Neural-network predictions (not first-principles results)

ML-r²SCAN+rVV10 with HSE06 band edges run on O1 Sc2 Se2 (space group No. 71), native oxygen interstitial (O_i), under the most favorable growth conditions for the defect (remark: further charges may be stable) finished: defect formation energy at the valence band maximum (q = 0) = 1.90 eV
ML-HSE06 + spin-orbit coupling run on Cd0.625Zn0.375Se/InP interface, (001) orientation, at the in-plane lattice constant of InP finished: estimated bandgap of Zn0.375Cd0.625Se = 1.61 eV
ML-r²SCAN run on As3 In3 Ni6 Sc8 Se14 (space group No. 166) finished: optical absorption per unit volume of a small spherical particle in water between 400 and 700 nm = 11.5 μm²/μm³
ML-r²SCAN+U run on Ca1 F13 Ni3 Rb3 Sn1 (space group No. 2) finished: n-type DOS effective mass = 11.9 m₀
ML-r²SCAN+rVV10 run on SrTcO4Br (space group C2/m) finished: hole eff. mass (c direction) = 1.22 m₀
ML-r²SCAN+rVV10 run on Bi2 Mg3 Se10 Tl2 Zr1 (space group No. 33) finished: energy of the next conduction band above the lowest one = 0.03 eV
ML-r²SCAN run on Al1 Co2 Dy2 Sn1 (space group No. 166) finished: imaginary part of the dielectric function at 633 nm = 18.5
ML-r²SCAN run on Sr3Si4 (space group C2/c) finished: mean atomic volume = 26.1 A^3/atom
ML-r²SCAN and r²SCAN+rVV10 run on ordered CdS0.25Se0.75 (space group No. 160) finished: optical anisotropy Δn = 0.005
ML-r²SCAN run on Ir2 La2 Tc1 (space group No. 194) finished: resistivity × MFP along the best axis = 15.5 ×10⁻¹⁶ Ω m²
ML-r²SCAN run on Rh12 Si3 Sr1 (space group No. 123) finished: Debye-averaged speed of sound = 3.34 km/s
ML-r²SCAN run on Ga1 Mg2 Si1 (space group No. 11) finished: vibrational Helmholtz energy A_vib at 50 K = 36.3 meV/atom
ML-r²SCAN+rVV10 run on O12H14CaN8 (space group P21/c) finished: estimated hydrostatic deformation potential of the gap (dE_g/dlnV) = 1.21 eV
ML-r²SCAN run on Y2CaS (space group Cmcm) finished: Debye-averaged speed of sound = 3.15 km/s
ML-r²SCAN run on Ag1 As1 O6 W1 (space group No. 14) finished: C11 = 108 GPa
ML-PBE0, of the electrons alone, at long wavelengths run on ordered FrRb1.5K0.5TaO4 (space group No. 161) finished: refractive index (RI) = 1.609
ML-r²SCAN+rVV10 run on Li1 O12 P3 Sb2 (space group No. 14) finished: hole density-of-states effective mass = 6.0 m₀
ML-r²SCAN run on YIr5O8 (space group P4/mmm) finished: total solar absorptance of an opaque surface = 59.8 %
ML-r²SCAN run on Au7 Ba1 Pt5 (space group No. 44) finished: imaginary part of the dielectric constant due to interband transitions at 3 eV = 11.8
ML-r²SCAN run on Co3 Na1 Pt2 Sc10 (space group No. 44) finished: Poisson's ratio (μ) = 0.353
ML-r²SCAN+rVV10 run on K4 Nb2 O7 (space group No. 164) finished: hole effective mass mh* in the (001) plane = 2.57 m₀
ML-r²SCAN+U shifted to the HSE06 gap run on Ge2 O7 Sn2 (space group No. 12) finished: direct-transition absorption coefficient α(589 nm) = 0.0 per μm
ML-r²SCAN run on Sc2AuIn (space group P3m1) finished: imaginary part of the dielectric constant due to interband transitions at 5 eV = 9.0
ML-r²SCAN+rVV10 and r²SCAN run on Ca4BiNTe (space group Cmcm) finished: effective mass of the hole polaron = 0.44 m₀